ML-r²SCAN+U predicts that Mg2V3Co3NiO16 (No. 160) (at 300 K) has a lattice thermal conductivity κ_pure of isotopically pure material of 8.4 W m-1 K-1.
ML-r2SCAN meta-GGA gives H30C18N6O11 (P4/m) an isotope-pure κ_ph at T = 300 K, averaged over directions (BTE, r2SCAN) of 1.81 W m-1 K-1.
ML-r2SCAN meta-GGA gives Yb3Tl8In4Fe9O36 (No. 155) (at 300 K) a lattice thermal conductivity κ_pure of isotopically pure material of 3.4 W m-1 K-1.
ML-r2SCAN meta-GGA predicts that NaYAs2O7 (No. 5) (temperature: 300) has an isotope-pure κ_ph at T = 300 K, averaged over directions (BTE, r2SCAN) of 1.45 W m-1 K-1.
ML-r2SCAN meta-GGA gives InZr2TaO8 (No. 2) an isotope-pure κ_ph at T = 300 K, averaged over directions (BTE, r2SCAN) of 5.9 W m-1 K-1.
ML-r²SCAN+rVV10 predicts that K3SbSe3 (No. 198) has an isotope-pure κ_ph at T = 300 K, averaged over directions (BTE, r2SCAN) of 0.43 W m-1 K-1.
ML-r2SCAN meta-GGA gives Li2ZnSn4O7 (No. 1) an isotope-pure κ_ph at T = 300 K, averaged over directions (BTE, r2SCAN) of 3.4 W m-1 K-1.
ML-r2SCAN meta-GGA predicts that C10H8BrNO3 (No. 4) (at 300 K) has a lattice thermal conductivity κ_pure of isotopically pure material of 1.30 W m-1 K-1.
ML-r2SCAN meta-GGA predicts that KSrBe2(BO3)2Br (No. 176) (at 300 K) has a lattice thermal conductivity κ_pure of isotopically pure material of 2.42 W m-1 K-1.
ML-r2SCAN meta-GGA gives Ta4Sb3AsO16 (No. 9) (at 300 K) a lattice thermal conductivity κ_pure of isotopically pure material of 3.21 W m-1 K-1.
ML-r2SCAN meta-GGA gives C13H23BN2 (No. 4) (at 300 K) a lattice thermal conductivity κ_pure of isotopically pure material of 1.22 W m-1 K-1.
ML-r2SCAN meta-GGA gives Li2Cu3Ge3O4N4 (P-4) (temperature: 300) an isotope-pure κ_ph at T = 300 K, averaged over directions (BTE, r2SCAN) of 9.7 W m-1 K-1.